According to ML-r²SCAN, a (0001)-oriented surface of Zr₂Ru₃Bi₂ [R3m] has an ionization potential of 3.9 eV.

According to ML-r2SCAN+rVV10 with HSE06 band edges, an Al₃Sc(111)/La₂SiO₅(100) (X1 oxyorthosilicate structure) stack has an n-type SBH of 2.1 eV.

At the ML-HSE06 + spin-orbit coupling level, the Cd₀.₃₇₅Hg₀.₆₂₅Se–In₀.₁₈₇₅Al₀.₃₁₂₅Ga₀.₅As₀.₁₂₅Sb₀.₈₇₅ heterointerface, (001) orientation, at the in-plane lattice constant of GaSb (remark: this method failed a lab check) shows a ΔE_c (second layer relative to the first layer) of 1.3 eV.

At the ML-r²SCAN level, amorphous Ni48B21P31 (remark: a learned potential made the glass) shows a mass density (ρ) of 5.9 g/cm3.